Calculated results with some random noise added

Q: What does approximate HSE06 hybrid DFT give for migration of the Ta interstitial in GaN (space group P63mc) (wurtzite, triply positive) (remark: In r2SCAN a form with the displaced host atom further from the guest, or the host further rearranged, lies up to 0.2 eV below the lowest compact form)?
A: The migration barrier in the (0 0 1) plane is 1.47 eV.

Q: What does approximate r2SCAN meta-GGA give for migration of the H interstitial in WS2 (space group P63/mmc) (bulk 2H, singly negative) (remark: r2SCAN's barrier changed by -0.10 eV from the smaller supercell to the larger, so it may not be converged in the cell's size)?
A: The migration barrier in the (0 0 1) plane is 0.04 eV.

Task: estimate the approximate HSE06 hybrid DFT result for the Be_In–C_P complex in zinc-blende InP (space group F-43m) (remark: Be_In–C_P(+3) has rearranged away from the named sites).
Answer: (-1/+3) defect level above the top of the valence band 0.44 eV

Task: estimate the approximate HSE06 hybrid DFT result for the Si_B–H_i complex in hexagonal BN.
Answer: pair binding energy (E_F at the CBM, > 0 is attractive) -0.37 eV

Q: What does approximate HSE06 hybrid DFT give for the Au_Si–N_Si complex in diamond cubic Si (space group Fd-3m)?
A: The pair binding energy (E_F at the VBM, > 0 is attractive) is 1.21 eV.

Q: What does approximate HSE06 hybrid DFT give for the Be_Si–O_C complex in 4H-SiC?
A: The pair binding energy (neutral pair from neutral constituents, > 0 is attractive) is 6.29 eV.

Task: estimate the approximate HSE06 hybrid DFT result for the Ba_Hf–Si_Hf complex in baddeleyite-type HfO2 (remark: the host may rearrange around Ba_Hf–Si_Hf(0)).
Answer: (-2/0) defect level above the top of the valence band 1.51 eV

Q: What does approximate HSE06 hybrid DFT give for Al on Hf's site next to Al on Hf's site in HfZrO4 (space group Pc) (an ordered alloy) (remark: the host may rearrange around Al_Hf–Al_Hf(0))?
A: The pair binding energy ((Al_Hf–Al_Hf)^{×} from Al_Hf^{×} + Al_Hf^{×}, > 0 is attractive) is 1.29 eV.

Q: What does approximate r2SCAN meta-GGA give for migration of the F interstitial in Au (space group Fm-3m) (fcc)?
A: The migration barrier for 3D percolation is 0.2 eV.

Task: estimate the approximate HSE06 hybrid DFT result for the C_N–V_Al complex in wurtzite AlN (space group P63mc) (remark: C_N–v_Al(-4) may not be converged; C_N–v_Al can rearrange into a lower defect).
Answer: (-4/-3) defect level above the top of the valence band 4.93 eV

Q: What does approximate HSE06 hybrid DFT give for the P_Si–V_Si complex in beta-Si3N4 (remark: P_Si–v_Si(-5) may not be converged; P_Si–v_Si can rearrange into a lower defect)?
A: The (-5/-3) defect level above the top of the valence band is 5.74 eV.

Q: What does approximate HSE06 hybrid DFT give for the Ge_Si–O_i complex in quartz (SiO2) (space group P3221)?
A: The pair binding energy ((Ge_Si–O_i)′ from Ge_Si^{×} + O_i′, > 0 is attractive) is 0.44 eV.

Task: estimate the approximate HSE06 hybrid DFT result for the In_Zn–V_O complex in wurtzite ZnO (space group P63mc).
Answer: (+1/+3) defect level above the top of the valence band 0.86 eV

Q: What does approximate HSE06 hybrid DFT give for the Si_Ga–H_i complex in CuAu-type InGaAs2 (atomically ordered alloy)?
A: The pair binding energy (neutral pair from neutral constituents, > 0 is attractive) is 0.48 eV.

Q: What does approximate HSE06 hybrid DFT give for Mg on C's site next to Si on C's site in C (space group Fd-3m)?
A: The pair binding energy ((Mg_C–Si_C)^{•} from Mg_C^{•} + Si_C^{×}, > 0 is attractive) is 1.29 eV.

Task: estimate the approximate HSE06 hybrid DFT result for the F_O–O_i complex in α-Al2O3 (remark: the host may rearrange around F_O–O_i(+2); the host may rearrange around O_i(+2)).
Answer: pair binding energy (E_F at the VBM, > 0 is attractive) -0.17 eV

Q: What does approximate HSE06 hybrid DFT give for Si on Ge's site next to a vacancy of Ge in rutile GeO2 (space group P42/mnm) (remark: Si_Ge–v_Ge(+2) can rearrange into a lower defect; Si_Ge–v_Ge can rearrange into a lower defect; v_Ge(0) can rearrange into a lower defect; the host may rearrange around v_Ge(0); v_Ge can rearrange into a lower defect)?
A: The pair binding energy ((Si_Ge–V_Ge)^{••} from Si_Ge^{×} + V_Ge^{×} + 2 h⁺, > 0 is attractive) is 0.09 eV.

Q: What does approximate HSE06 hybrid DFT give for the N_O–H_i complex in sinoite (Si2N2O)?
A: The pair binding energy (neutral pair from neutral constituents, > 0 is attractive) is 4.95 eV.

Q: What does approximate r2SCAN meta-GGA give for Sn migration by the interstitial mechanism in YF3 (space group Pnma) (orthorhombic, charge 0)?
A: The [0 1 0] migration barrier is 1.2 eV.

Q: What does approximate HSE06 hybrid DFT give for Ni migration by the interstitial mechanism in CdTe (space group F-43m) (zinc-blende, charge 0) (remark: The lowest form's or the saddle's largest moves, in the smaller cell and then in HSE06, add up to over 0.8 Å, so HSE06's value is less sure)?
A: The migration barrier for 3D percolation is 0.2 eV.

Q: What does approximate HSE06 hybrid DFT give for the Si_Ga–V_Zn complex in InGaZnO4 (space group P2/m) (atomically ordered alloy) (remark: the host may rearrange around v_Zn(0))?
A: The pair binding energy (neutral pair from neutral constituents, > 0 is attractive) is 2.28 eV.

Q: What does approximate HSE06 hybrid DFT give for the In_Ga–V_Ga complex in beta-Ga2O3 (remark: In_Ga–v_Ga can rearrange into a lower defect; v_Ga can rearrange into a lower defect)?
A: The pair binding energy ((In_Ga–V_Ga)′ from In_Ga^{×} + V_Ga′, > 0 is attractive) is 0.1 eV.

Task: estimate the approximate HSE06 hybrid DFT result for the C_O–Si_Zr complex in monoclinic ZrO2 (space group P21/c).
Answer: pair binding energy ((C_O–Si_Zr)^{•••} from C_O^{•••} + Si_Zr^{×}, > 0 is attractive) 2.68 eV

Q: What does approximate HSE06 hybrid DFT give for the Al_Mg–H_i complex in rock-salt MgO?
A: The pair binding energy (E_F at the CBM, > 0 is attractive) is 0.96 eV.